| crystal | method | remark | n-SBH [eV] |
|---|---|---|---|
| tetragonal molybdenum disilicide (110)/tetragonal calcium hydride iodide (001) stack | ML-r2SCAN+rVV10 with HSE06 band edges | this method failed a lab check | 0.92 |